Surrogate-model predictions

According to ML-estimated r2SCAN+rVV10, P43212 SiO2(100) on R-3m RbLaS2(0001) has a work of separation W_sep of 0.51 J/m^2.
At the ML-estimated r2SCAN+rVV10 level, PtSi(101) deposited on TaB(010) shows a work of separation W_sep of 4.57 J/m^2.
At the ML-estimated r2SCAN+rVV10 level, ScAl₃(110) deposited on MgMoN₂(10-12) (remark: this method failed a lab check: work of separation) shows a work of separation W_sep of 3.19 J/m^2.
At the ML-estimated r2SCAN+rVV10 level, Be(0001) on Mo2N(100) (anti-anatase structure) (remark: this method has passed no lab check, and failed one on pairs that react) shows a work of separation W_sep of 3.29 J/m^2.
At the ML-estimated r2SCAN+rVV10 level, Fm-3m HfO2(111) on C2/m MgV2O6(10-1) shows a work of separation W_sep of 0.76 J/m^2.
According to ML-estimated r2SCAN+rVV10, a film of Pb(111) on C(110) (diamond structure) (remark: this method failed its lab check) has a work of separation W_sep of 2.14 J/m^2.
According to ML-estimated r2SCAN+rVV10, WN(10-10) deposited on MoSi₂(101) has a work of separation W_sep of 2.06 J/m^2.
According to ML-estimated r2SCAN+rVV10, I41md NbAs(103) on I4/mcm Ir3Si(001) has a work of separation W_sep of 3.55 J/m^2.
At the ML-estimated r2SCAN+rVV10 level, Pm-3m TbZn(100) on Pnma NaMgF3(010) (remark: this method failed a lab check: work of separation) shows a work of separation W_sep of 0.94 J/m^2.
According to ML-estimated r2SCAN+rVV10, NdPt₂(111) deposited on BiOCl(001) (remark: this method failed a lab check: work of separation) has a work of separation W_sep of 1.06 J/m^2.
According to ML-estimated r2SCAN+rVV10, YbHg(110) deposited on SrSn(010) has a work of separation W_sep of 1.23 J/m^2.
According to ML-estimated r2SCAN+rVV10, TiN(001) on Ti-ended Ti5Si3(0001) (Mn5Si3 structure) (remark: this method has passed no lab check, and failed one on pairs that react) has a work of separation W_sep of 2.24 J/m^2.
According to ML-estimated r2SCAN+rVV10, P-3m1 Ag2F(01-11) on I-42d AgGaSe2(101) (remark: this method failed a lab check: work of separation) has a work of separation W_sep of 1.05 J/m^2.
At the ML-estimated r2SCAN+rVV10 level, SrSn₂As₂(0001) deposited on Si(111) (remark: this method failed a lab check: work of separation) shows a work of separation W_sep of 1.29 J/m^2.
According to ML-estimated r2SCAN+rVV10, a film of Al₃Sc(111) on Ta₂Si(112) (CuAl2 structure) (remark: this method has passed no lab check, and failed one on pairs that react) has a work of separation W_sep of 3.21 J/m^2.
According to ML-estimated r2SCAN+rVV10, SrO(100) deposited on MgSiAs₂(001) has a work of separation W_sep of 0.46 J/m^2.
According to ML-estimated r2SCAN+rVV10, C2/c Cu6Sn5(001) on Pm-3m ZrIr3(100) has a work of separation W_sep of 3.96 J/m^2.
According to ML-estimated r2SCAN+rVV10, ScAlO₃(110) deposited on TeO₃(10-11) has a work of separation W_sep of 2.65 J/m^2.
According to ML-estimated r2SCAN+rVV10, P4/nmm NdOBr(001) on Pnma PbBr2(001) has a work of separation W_sep of 0.25 J/m^2.
At the ML-estimated r2SCAN+rVV10 level, Fm-3m Pt(110) on P21/m TaSe3(001) shows a work of separation W_sep of 2.05 J/m^2.
According to ML-estimated r2SCAN+rVV10, C2/c LaNbO4(110) on P3121 Se(10-10) has a work of separation W_sep of 0.47 J/m^2.
According to ML-estimated r2SCAN+rVV10, AlTi₄N₃(0001) deposited on CaAg(111) has a work of separation W_sep of 2.36 J/m^2.
According to ML-estimated r2SCAN+rVV10, Pd(100) deposited on FeAl₃Si₂(001) has a work of separation W_sep of 4.9 J/m^2.
According to ML-estimated r2SCAN+rVV10, Ni₂In₃(01-11) deposited on Ta₂C(01-11) has a work of separation W_sep of 2.77 J/m^2.
At the ML-estimated r2SCAN+rVV10 level, Ag₂GeO₃(001) deposited on trigonal SiO₂(10-11) shows a work of separation W_sep of 2.74 J/m^2.
According to ML-estimated r2SCAN+rVV10, LaYO₃(110) deposited on ZnRh₂O₄(111) has a work of separation W_sep of 2.43 J/m^2.
At the ML-estimated r2SCAN+rVV10 level, LaZn₅(11-21) deposited on Al(110) shows a work of separation W_sep of 1.94 J/m^2.
According to ML-estimated r2SCAN+rVV10, Fm-3m ThN(111) on P41212 SiO2(101) (remark: this method failed a lab check: work of separation) has a work of separation W_sep of 3.24 J/m^2.
At the ML-estimated r2SCAN+rVV10 level, Co₂MnGa(111) deposited on AlAs(111)A (remark: this method failed a lab check: work of separation) shows a work of separation W_sep of 2.84 J/m^2.
At the ML-estimated r2SCAN+rVV10 level, R3m MoS2(0001) on P21/m PbTi3O7(001) shows a work of separation W_sep of 0.33 J/m^2.
At the ML-estimated r2SCAN+rVV10 level, Pnnm PtO2(010) on Pnma CaTiO3(100) shows a work of separation W_sep of 1.9 J/m^2.
According to ML-estimated r2SCAN+rVV10, Cu₃Au(100) deposited on Zr₅Al₃C(10-10) has a work of separation W_sep of 3.61 J/m^2.